Machine-learning estimates, not calculations

Crystal, Symmetry, System, Functional, Remark, (-1/-3) thermodynamic transition level above the valence band edge [eV]
monoclinic HfO2, P21/c, pair made of a Ba atom occupying a Hf lattice site and a La atom occupying a Hf lattice site, surrogate HSE06, shallow levels aren't counted, 1.86